Estimates, from a fitted model

Columns: ML-estimated bulk modulus [GPa]; ML-estimated shear modulus [GPa]; ML-estimated coefficient of thermal expansion [10⁻⁶ K⁻¹]; ML-estimated formation enthalpy [eV per atom]
Al2.01SiO4.43F1.7H0.3 158, 108, 7.4, -3.4
Sc4PtS (F-43m) 99, 37.9, 13, -1.2
FeC 225, 118, 10, 0.08
Ru0.94Ir0.06S1.95 193, 129, 7.1, -0.68
Ba3Ti2Ni3Se6S4 48.1, 26.6, 16, -1.4
LiSc0.995Fe0.005SiO4 129, 71, 8, -3.3
HfFeCoRu 197, 76, 10, -0.37
Mn3Cu0.35Ni0.65N0.93 130, 83, 13, -0.27
LiLaCr4SiO10 181, 84, 8, -2.8
Si4BRh6 224, 93, 11, -0.73
Ca0.06Ti0.15Zn0.283Pb0.94Nb0.567O3 (P4mm) 87, 40.9, 7.7, -2.2
NdAl2O5 173, 95, 8, -3.6
MoIrO4 (I41/a) 243, 86, 5.0, -1.4
Ba7SiTe3O6 47.4, 23.4, 15, -2.7
GdMnAl3 91, 63, 13, -0.42
BiSiO3 72, 39.2, 10, -2.2